Approximate values from a learned model (not simulated directly).

With ML-r2SCAN+rVV10, we obtain for K2MgCdSb2 (P-4m2) a hole effective mass of 0.54 mₑ.

With ML-r2SCAN+rVV10, we obtain for ScPaCl6 (C2/m) a hole effective mass of 6.5 mₑ.

Calculations on Cd3Zn7Cl16 (P21/m) with ML-r2SCAN+rVV10 yield a hole effective mass of 3.23 mₑ.

Calculations on Be3Mn4Sn3O12Se (P-43n) with ML-r2SCAN+U yield a hole effective mass of 14.4 mₑ.